Rb₂NaNbSe₄ (Fddd, no. 70)
functional: ML-r2SCAN+rVV10
bulk modulus: 17 GPa

ML α-In₂Se₃ (octahedral indium down) on a palladium (111) electrode
functional: ML-r2SCAN+rVV10
unrelaxed work of separation: 1.6 J/m²